Surrogate-model predictions

estimated r²SCAN+rVV10 predicts that a Co2FeAl (111)/Ti3AlC (100) junction has a work of separation of 4.04 J m⁻². estimated r²SCAN+rVV10 predicts that a HfRu (110)/NbGa3 (112) junction has a work of separation of 3.66 J m⁻². estimated r²SCAN+rVV10 gives a SnF4 (001)/Cu2CdGeSe4 (001) junction a work of separation of 0.33 J m⁻². estimated r²SCAN+rVV10 predicts that a Th (100)/YCu5 (0001) junction has a work of separation of 2.74 J m⁻². estimated r²SCAN+rVV10 gives the N-terminated Ta2N (−12−11) (ε-Fe2N structure)–Pb (111) interface (remark: this method has passed no lab check, and failed one on pairs that react) a work of separation of 1.53 J m⁻². estimated r²SCAN+rVV10 predicts that a MoC (10-11)/Ta5N6 (10-10) junction has a work of separation of 4.01 J m⁻². estimated r²SCAN+rVV10 gives a Cu (111)/SrMg2As2 (10-11) junction (remark: this method failed a lab check: work of separation) a work of separation of 1.22 J m⁻². estimated r²SCAN+rVV10 gives a Li3P (10-10)/SrCuAs (10-12) junction a work of separation of 0.77 J m⁻². estimated r²SCAN+rVV10 predicts that a HfC (100)/Sr2Nb5O9 (001) junction has a work of separation of 1.24 J m⁻². estimated r²SCAN+rVV10 predicts that an AcH2 (111)/BaMoO4 (101) junction (remark: this method failed a lab check: work of separation) has a work of separation of 0.72 J m⁻². estimated r²SCAN+rVV10 predicts that P63/mmc Ti3Al(0001) on P63/mmc Zr2InN(0001) has a work of separation of 4.02 J m⁻². estimated r²SCAN+rVV10 gives Ce(111) on Li-ended LiAlO2(101) (γ-LiAlO2 structure) (remark: this method failed a lab check: a work of adhesion's change between two substrates) a work of separation of 1.14 J m⁻². estimated r²SCAN+rVV10 predicts that a NiSb (0001)/Nb3B4 (001) junction has a work of separation of 4.93 J m⁻². estimated r²SCAN+rVV10 predicts that the ZrN (110) (rock salt structure)–Pb (001) interface (remark: this method has passed no lab check, and failed one on pairs that react) has a work of separation of 1.77 J m⁻². estimated r²SCAN+rVV10 predicts that a Ge (111)/CsBr (110) junction has a work of separation of 0.36 J m⁻². estimated r²SCAN+rVV10 predicts that a Ni3N (11-21)/Rh (111) junction has a work of separation of 4.32 J m⁻². estimated r²SCAN+rVV10 gives Pm-3m LaZn(111) on Fm-3m Pt(100) a work of separation of 4.53 J m⁻². estimated r²SCAN+rVV10 gives I41/amd Zr9S2(101) on Cmcm YSi(010) a work of separation of 2.19 J m⁻². estimated r²SCAN+rVV10 gives a LaMg3 (110)/ZnSiN2 (010) junction (remark: this method failed a lab check: work of separation) a work of separation of 2.16 J m⁻². estimated r²SCAN+rVV10 predicts that a rhombohedral MoS2 (0001)/LiCoO2 (0001) junction has a work of separation of 0.51 J m⁻². estimated r²SCAN+rVV10 predicts that a Mn2Au (001)/Cu2SnTe3 (010) junction has a work of separation of 1.82 J m⁻². estimated r²SCAN+rVV10 predicts that an Al (111)/ZrB2 (0001) junction has a work of separation of 3.63 J m⁻². estimated r²SCAN+rVV10 gives P42/ncm AuI(001) on Pbam PbZrO3(001) a work of separation of 0.37 J m⁻². estimated r²SCAN+rVV10 predicts that P63/mmc Lu(0001) on Cmcm VB(010) has a work of separation of 3.94 J m⁻².